Formula	Symmetry	Functional	E(VB) − E(VB−1) in the spin channel of the valence-band maximum [eV]
Tl2NiCaF6	I4/mmm	ML-DFT (r2SCAN)	0.007